Neural-network predictions for known or invented materials

Calculations on the junction between SrZrO<sub>3</sub> and BaZr<sub>0.5</sub>Ti<sub>0.5</sub>O<sub>3</sub> on Sr<sub>0.5</sub>Pb<sub>0.5</sub>SnO<sub>3</sub>(001) with an ML model of a dielectric-dependent hybrid + SOC (remark: this method failed a lab check) yield an electron barrier from the first layer into the second of -1.40 eV.
With ML-r²SCAN, we obtain for a-Co<sub>0.71</sub>Mg<sub>0.12</sub>Ga<sub>0.1</sub>B<sub>0.07</sub> (remark: a learned potential made the glass) a formation energy of 0.05 eV/atom.
Calculations on the (100) surface of Au3Ir2P4 (space group C2/c) with ML-r²SCAN yield a work function of 5.15 eV.
With ML-r2SCAN+rVV10, we obtain for non-crystalline silicon aluminum boron oxynitride (Al/(Si+Al+B) = 0.37, B/(Si+Al+B) = 0.06, N/(N+O) = 0.18) (remark: a learned potential made the glass) a formation energy of -2.61 eV/atom.
With ML-r2SCAN+rVV10 with HSE06 band edges, we obtain for a NaF (100)/ErAuSn (110) stack (remark: 4f levels left out) a valence offset (film less substrate) of -6.84 eV.
With ML-r2SCAN+U, we obtain for a neutral missing O atom in double perovskite Nd<sub>2</sub>MgTiO<sub>6</sub> (oxygen chemical potential at its upper limit) a defect formation energy of 6.68 eV.
With ML-r²SCAN, we obtain for rhombohedral LuCu<sub>4</sub>Re (space group R3m, no. 160) a bulk modulus of 161 GPa.
With ML-r2SCAN+U on a learned potential's paths, we obtain for Cu hopping between interstitial positions in trigonal CuMnFeF<sub>6</sub> (space group P321, no. 150) (ion charge: 1, path: the easiest) a migration barrier of 0.10 eV.
With ML-r2SCAN with HSE06 band edges, we obtain for a NbB<sub>2</sub>/AlN (000-1) stack (remark: this method failed a lab check) an electron barrier of 2.50 eV.
With ML-DD-RSH-CAM, we obtain for P on S's site in CdGaPS (space group R3m) (remark: further charges may be stable) a transition level above valence band (+1/0) of 0.17 eV.
Calculations on Tl(0001) on NaCl(001) (rock salt structure) with ML-r2SCAN+rVV10 with HSE06 band edges yield an electron barrier of 2.48 eV.
With ML-r2SCAN+rVV10, we obtain for non-crystalline Bi<sub>0.41</sub>Te<sub>0.3</sub>Se<sub>0.29</sub> (remark: a learned potential made the glass) a density of 6.61 g/cm³.